Estimates, from a fitted model

# ML-estimated E_g [eV]; ML-estimated atomic volume Ω [Å^3]
Zn0.825Ca0.275Ga1.8Ge0.1O4 = 4.4, 11.32
Zn2FeNbO6 = 2.2, 10.83
NaGaSiTe4 = 1.5, 31.7
Rb2CdGeO4 = 3.7, 17.73
cubic Zn0.183Cu0.427Mn0.45Fe1.94O4 (space group #227) = 1.4, 10.67
GeS0.22Se0.78 = 1.3, 22.3
Mg3Sn0.02Sb1.98 (space group P-3m1) = 0.79, 26.3
GaGeKSe4 = 2.4, 28.6
NaGdBeTe3 = 2.0, 28.7
Na2Ru0.85Os0.15O4 = 0.9, 12.62
Ga2CuAgSe4 = 1.7, 23.1
Lu0.15Sm0.85SnTaO6 = 4.2, 12.82
Ca2Fe0.4Mg0.6OsO6 = 1.0, 11.55
tetragonal AgBi3P2S2 (space group #115) = 0.65, 24.9
Li0.9Cs0.1SmO2 = 5.2, 13.62
ErNi0.96Sb0.95Bi0.05 = 0.13, 20.7
Cs2PdSe2 = 1.6, 32.7
Rb2Si2Hg3O8 = 3.3, 16.36
Sr2GeP2 = 1.0, 25.9
Cs2IYCl6 = 3.5, 34.4
orthorhombic Eu3F2S2TaO4 (space group #62) = 1.8, 15.52
K4Ta2S11 = 2.5, 26.0
CsLi(PSe4)2 = 2.2, 29.0
Ag2Bi2Au2S3Cl8 = 1.9, 25.2
Mn3SeO6 = 3.0, 12.68
La2GeBr2O3 = 3.8, 20.5
Na2Zn(SiSe3)2 = 3.0, 25.3
MgCd2ZnS4 (space group I-4) = 3.2, 22.9
Cu3TaSe2S2 = 2.5, 21.3
K1.4Tl0.6PtSe2 = 1.2, 26.9
BiH9C5I0.08Br2.92N = 2.0, 14.41
Si0.25Ag8Sn0.75Se6 = 0.9, 22.7